Neural-network predictions for real and hypothetical materials (not calculations)

Calculations on the (Co_Si + Si_Co) defect complex in CoSi (Pm-3m) (charge: 0) with ML-DFT-r2SCAN yield an energy to exchange two nearby atoms of 2.50 eV.

With ML-DFT-r2SCAN, we obtain for the diamond (100)–vanadium aluminum carbide interface an interface energy of 2.67 J/m².

With ML-r2SCAN+rVV10 with HSE06 band edges, we obtain for the osmium (10-10)/monolayer lead iodide junction (remark: this method failed a lab check) an electron barrier of 0.22 eV.

With ML-DFT-HSE06, we obtain for InTh4Te4Se4 (F-43m) a predicted band gap of 0.10 eV.

Calculations on Ca21Al7SiAs23 (P1) (300 K) with ML-r2SCAN+rVV10 yield an isotopically pure lattice thermal conductivity of 1.52 W/(m K).

With ML-r2SCAN+rVV10, we obtain for FrCeSe2 (P63/mmc) a formation energy of -2.00 eV per atom.

With ML-DFT-r2SCAN, we obtain for crystalline Ta3NbC4 on amorphous HfO2 (remark: a learned potential made the glass) a unrelaxed work of separation of 1.88 J/m².

With ML-r2SCAN+rVV10, we obtain for a PdSiSe3(210) slab (P4/m) an ionization energy of 5.81 eV.

With ML-HSE06 + SOC, we obtain for In0.0625Al0.25Ga0.6875As/Al0.3125Ga0.6875As0.9375P0.0625 on In0.4375Ga0.5625P(001) (remark: this method failed a lab check) a hole barrier from the first layer into the second of 0.10 eV.

With ML-r2SCAN+rVV10, we obtain for the (10-1) surface of Ga3NbO7 (P-1) an ionization energy of 7.45 eV.

Calculations on Ti3OsIr (I4mm) with ML-DFT-PBEsol yield a bulk modulus of 222 GPa.

Calculations on Sr hopping between interstitial positions in Sr2Cd3O5 (P-3m1) (ion charge: 2, path: the easiest) with ML-r2SCAN on a learned potential's paths yield a migration barrier of 0.73 eV.

With ML-r2SCAN+rVV10 with HSE06 band edges, we obtain for monolayer MoSSe (S side down) on Sb(0001) (remark: this method failed a lab check) an electron barrier of 0.13 eV.

With ML-r2SCAN+rVV10, we obtain for P63/mmc Re(0001) on Pnma SrCO3(001) (remark: this method failed a lab check) a work of separation of 0.64 J/m².

With ML-r2SCAN+rVV10 with HSE06 band edges, we obtain for indium nitride (10-10) (P63mc) deposited on silica (10-10) (P3221) a valence offset (film less substrate) of 2.51 eV.

With ML-r2SCAN with HSE06's shift, we obtain for amorphous Sn60Zn29Ga11 oxide (remark: a learned potential made the glass; this method failed a lab check) a predicted Tauc gap of 2.24 eV.